These calculated values have been blurred a little, so none is exact

wurtzite zinc(II) oxide, H–Cu complex (H<sub>i</sub>–Cu<sub>Zn</sub>) by approximate HSE => (+1/0) thermodynamic transition level below the conduction band edge 1.23 eV
β-trisilicon tetranitride (P6<sub>3</sub>/m, no. 176), H–H complex (H<sub>i</sub>–H<sub>i</sub>) by approximate HSE => (+2/0) thermodynamic transition level below the conduction band edge 4.18 eV
wurtzite AlN (P63mc), Si on Al's site next to Zr on Al's site by approximate HSE => (+2/+1) thermodynamic transition level below the conduction band edge 1.23 eV
m-hafnium dioxide, Y–Ti complex (Y<sub>Hf</sub>–Ti<sub>Hf</sub>) by approximate HSE => (-1/-2) thermodynamic transition level below the conduction band edge 1.18 eV
c-elemental silicon, Sn–Au complex (Sn<sub>Si</sub>–Au<sub>Si</sub>) by approximate HSE => (0/-1) thermodynamic transition level below the conduction band edge 0.45 eV
α-quartz silicon dioxide (P3<sub>2</sub>21, no. 154), N–N complex (N<sub>O</sub>–N<sub>O</sub>) by approximate HSE (remark: the host may rearrange around N_O–N_O(0); N_O–N_O(0) may not be converged) => (0/-1) thermodynamic transition level below the conduction band edge 2.96 eV